Properties predicted by machine learning for real and hypothetical materials (not first-principles results):

When YNbF6 (space group Imm2) is calculated with ML-r2SCAN meta-GGA, the hole mass is 7 m_e. When TiGeTe4 (space group Cmc21) is calculated with ML-vdW-DF3-opt2, the formation energy is -0.4 eV/atom. We ran ML-r2SCAN+rVV10 on MgZn2P2 (space group P-3m1) and found that its shear modulus is 43 GPa. We ran ML-r2SCAN meta-GGA on the Mn-Ir compound Mn2Ir (space group Cmmm) and found that its bulk modulus is 165 GPa.